1. trigonal BaNiMo2O8 (space group P-3m1): ML-DFT-r2SCAN bulk modulus B 58 GPa
2. orthorhombic LaSbPdSi3 (space group Fmmm): ML-DFT-r2SCAN bulk modulus B 88 GPa